- amorphous Zn59Zr19Sr11P11 oxide: ML-r2SCAN+rVV10 (remark: a learned potential made the glass) tensile modulus 86 GPa
- a-Al0.47Ta0.45Ti0.08O1.99: ML-r2SCAN+rVV10 (remark: a learned potential made the glass) tensile modulus 113 GPa
- amorphous Si47Ti24Hf15S14 oxide: ML-r2SCAN+rVV10 (remark: a learned potential made the glass) tensile modulus 69 GPa
- amorphous Mg47Ta39Si14 oxide: ML-r2SCAN+rVV10 (remark: a learned potential made the glass) tensile modulus 107 GPa